Approximate values: calculated results with some random noise added.

In the case of a defect pair of substitutional N on the O site and H at an interstitial site in monoclinic O2Zr, the transition level below conduction band (0/-2) from approximate HSE is 1.02 eV.
Here the transition level below conduction band (+3/+2) for a defect pair of substitutional C on the O site and substitutional Y on the Zr site in m-O2Zr is given by approximate HSE as about 2.49 eV.
We report the approximate HSE transition level below conduction band (+1/0) for a germanium–oxygen divacancy in hexagonal GeO2 (remark: the host may rearrange around v_Ge–v_O(0); v_Ge–v_O(0) may not be converged; v_Ge–v_O can rearrange into a lower defect) as about 3.46 eV.
Entry for a defect pair of substitutional As on the N site and a N self-interstitial in alpha-GaN (remark: As_N–N_i(+3) has rearranged away from the named sites): approximate HSE transition level below conduction band (+3/+1) = about 2.04 eV.
For the transition level below conduction band (+3/+2) for Mo on In's site next to interstitial H in bixbyite In2O3 (Ia-3), the approximate HSE value is about 0.40 eV.
The table lists the approximate HSE transition level below conduction band (-4/-5) for a defect pair of substitutional Nb on the Hf site and a Hf-site vacancy in monoclinic HfO2 (No. 14) (remark: Nb_Hf–v_Hf(-4) may not be converged; Nb_Hf–v_Hf(-5) may not be converged; Nb_Hf–v_Hf can rearrange into a lower defect; at or just beyond a band edge in HSE06) as about 0.2 eV.
In this work, the transition level below conduction band (0/-1) for Al on Zr's site next to Sr on Hf's site in HfZrO4 (Pc, an ordered alloy) (remark: the host may rearrange around Al_Zr–Sr_Hf(0); the host may rearrange around Al_Zr–Sr_Hf(-1)) at the approximate HSE level is about 4.27 eV.
According to approximate HSE, the transition level below conduction band (+1/0) for Si on Hf's site in HfSiO4 (I41/amd) equals about 6.3 eV.
Entry for a defect pair of antisite As on the Ga sublattice and antisite As on the Ga sublattice in zinc-blende AsGa (No. 216): approximate HSE transition level below conduction band (+3/+2) = about 1.03 eV.
The approximate HSE functional places the transition level below conduction band (0/-1) for Si on Al's site next to Ti on Al's site in wurtzite AlN (P63mc) at -0.44 eV.
